* CsRbSeS(10-13) surface in P3m1, from the bulk band edges: ML-HSE06 ionization potential 3.76 eV
* sodium indium fluoride (Na<sub>3</sub>InF<sub>6</sub>) in P-31c, (10-10) face, from the bulk band edges: ML-HSE06 ionization potential 9.17 eV
* La3AlVS7 in P63, (10-10) surface, from the bulk band edges: ML-r2SCAN+rVV10 ionization potential 4.66 eV
* CuMg(TeO<sub>4</sub>)<sub>2</sub>(10-2) surface in P2<sub>1</sub>/c, from the bulk band edges: ML-r2SCAN ionization potential 7.55 eV
* francium rubidium selenide (FrRbSe<sub>2</sub>) in P-62m, (20-21) face, from the bulk band edges: ML-HSE06 ionization potential 3.78 eV
* NaSbO<sub>2</sub>(11-1) surface in Cc, from the bulk band edges: ML-HSE06 ionization potential 5.11 eV
* strontium indium arsenide (Sr<sub>3</sub>In<sub>2</sub>As<sub>4</sub>) in C2/c, (100) face, from the bulk band edges: ML-r2SCAN+rVV10 ionization potential 3.34 eV
* ZnSiP<sub>2</sub>(110) surface in I-42d, from the bulk band edges: ML-HSE06 ionization potential 5.89 eV
* BaNi<sub>2</sub>(AsO<sub>4</sub>)<sub>2</sub>(01-15) surface in R-3, from the bulk band edges: ML-r2SCAN+U ionization potential 7.70 eV
* lithium bismuth sulfide (LiBiS<sub>2</sub>) in R-3m, (10-14) face, from the bulk band edges: ML-r2SCAN+rVV10 ionization potential 4.90 eV
* ZnNi(CN)<sub>4</sub>(100) surface in P4<sub>2</sub>/mcm, from the bulk band edges: ML-HSE06 ionization potential 8.48 eV
* lanthanum cobalt gallium oxide (LaCoGa<sub>3</sub>O<sub>7</sub>) in Cmme, (221) face, from the bulk band edges: ML-HSE06 ionization potential 6.47 eV